Surrogate-model predictions

tetragonal SrTiO3, Br replacing O complexed with a vacancy on the Sr sublattice
functional: ML-predicted HSE06
binding energy (positive if they attract) (Fermi level at mid-gap): 0.58 eV

monoclinic HfO2 (P2_1/c, monoclinic), In diffusing interstitially, monoclinic, 3+ charge state
functional: surrogate HSE06
migration barrier: 2.39 eV

monoclinic InGaZnO4 (P2/m, monoclinic), Zr replacing Ga complexed with a vacancy on the Zn sublattice, ordered alloy structure
functional: estimated HSE06
remark: shallow levels aren't counted
transition level below conduction band (+2/+1): 2.31 eV

alpha-quartz SiO2, Y replacing Si complexed with a N interstitial defect
functional: ML-predicted HSE06
remark: shallow levels aren't counted
transition level above valence band (-1/-2): 5.36 eV

cubic C (Fd-3m, cubic), Ge–vacancy pair
functional: ML-HSE06
binding energy (positive if they attract) (Fermi level at the conduction band's bottom): 8.46 eV

cubic Sc2O3 (Ia-3, cubic), Be replacing Sc complexed with Ga replacing Sc
functional: estimated HSE06
binding energy (positive if they attract) (Be_Sc(0) + Ga_Sc(0) → Be_Sc–Ga_Sc(0)): 0.3 eV

cubic TaC (Fm-3m, cubic), migration of the Y_{Ta}–V_{Ta} pair, rock-salt
functional: ML-estimated r2SCAN
migration barrier: 4.79 eV

Si2N2O (Cmc21), Cd on Si's site next to N on O's site
functional: ML-predicted HSE06
remark: shallow levels aren't counted
transition level above valence band (-2/-3): 4 eV

zinc-blende ZnS (F-43m, cubic), Ni interstitial defect complexed with a S self-interstitial
functional: ML-estimated HSE06
remark: shallow levels aren't counted
transition level below conduction band (0/-2): 0.11 eV

zinc-blende CdTe (F-43m), Br on Te's site next to Br on Te's site
functional: ML-HSE06
remark: shallow levels aren't counted
transition level above valence band (+2/0): 1.46 eV

cubic AlAs, In replacing Al complexed with a Na interstitial defect
functional: ML-HSE06
binding energy (positive if they attract) (Fermi level at mid-gap): 0.09 eV

CaF2 (Fm-3m), N migration by the vacancy mechanism, fluorite-type, on F's site, paired with a vacancy of F, charge +1
functional: estimated HSE06
migration barrier: 1.4 eV

cubic BAs (F-43m), Ta on B's site next to interstitial C
functional: ML-predicted HSE06
binding energy (positive if they attract) (Ta_B(0) + C_i(0) → Ta_B–C_i(0)): 0.86 eV

anatase TiO2 (I41/amd), P on O's site next to interstitial K
functional: ML-predicted HSE06
remark: shallow levels aren't counted
transition level below conduction band (+6/0): 1.11 eV

beta-Si3N4 (P63/m), Br on N's site next to interstitial Li
functional: surrogate HSE06
binding energy (positive if they attract) (between neutral defects): 1.21 eV

HfZrO4 (Pc), Ta on Hf's site next to W on Zr's site, an ordered alloy
functional: surrogate HSE06
remark: shallow levels aren't counted
transition level above valence band (-4/-5): 5.39 eV

β-Ga2O3, Cr interstitial defect complexed with a Ni interstitial defect
functional: ML-estimated HSE06
remark: shallow levels aren't counted
transition level below conduction band (+2/+1): 1.22 eV

HfSiO4 (I41/amd), Cl migration by the vacancy mechanism, zircon-type, on O's site, paired with a vacancy of O, charge -1
functional: surrogate r2SCAN
migration barrier: 4.46 eV

wurtzite ZnO, Ti replacing Zn complexed with a Na interstitial defect
functional: estimated HSE06
binding energy (positive if they attract) (Ti_Zn(+1) + Na_i(+1) + e⁻ → Ti_Zn–Na_i(+1)): -0.33 eV

hexagonal BeO (P6_3mc, hexagonal), migration of the P_{O}–V_{O} pair, wurtzite, 1- charge state
functional: ML-estimated HSE06
migration barrier: 5.17 eV

rhombohedral LaAlO3 (R-3c), Cd on La's site next to Sb on La's site
functional: surrogate HSE06
binding energy (positive if they attract) (Fermi level at the conduction band's bottom): 0.03 eV

alpha-GaN, Be replacing Ga complexed with Te replacing N
functional: surrogate HSE06
binding energy (positive if they attract) (Fermi level at the conduction band's bottom): 1.55 eV

monoclinic ZrO2 (P2_1/c, monoclinic), Cr diffusing interstitially, monoclinic, 2+ charge state
functional: surrogate r2SCAN
migration barrier: 2.62 eV

4H-SiC (P6_3mc, hexagonal), Ti replacing Si complexed with a Ni interstitial defect
functional: ML-estimated HSE06
binding energy (positive if they attract) (Ti_Si(0) + Ni_i(0) → Ti_Si–Ni_i(0)): 0.55 eV